osmium(0001) on top of calcium carbonate (10−14) (calcite type) by ML-r²SCAN+rVV10 (remark: this method failed a lab check) → work of separation 0.81 J/m²
Ag(001) on Al-ended AlB2(0001) (aluminium diboride structure) by ML-r²SCAN+rVV10 (remark: this method failed a lab check) → work of separation 2.17 J/m²
niobium(110) on top of palladium monosilicide (111) (MnP type) by ML-r²SCAN+rVV10 (remark: this method failed a lab check) → work of separation 3.90 J/m²
Ni(001) on Ti-ended Ti2AlC(0001) (211 MAX structure) by ML-r²SCAN+rVV10 (remark: this method failed a lab check) → work of separation 5.63 J/m²
Fe(110) on Ta-ended Ta2N(10−11) (ε-Fe2N structure) by ML-r²SCAN+rVV10 (remark: this method failed a lab check) → work of separation 4.59 J/m²
cobalt(0001) on top of Ta-terminated tantalum diboride (0001) (aluminium diboride type) by ML-r²SCAN+rVV10 (remark: this method failed a lab check) → work of separation 5.38 J/m²
platinum(001) on top of pentamolybdenum trisilicide (101) (W5Si3 type) by ML-r²SCAN+rVV10 (remark: this method failed a lab check) → work of separation 4.96 J/m²
NiAl(110) on SrMoO4(001) (scheelite structure) by ML-r²SCAN+rVV10 (remark: this method failed a lab check) → work of separation 0.65 J/m²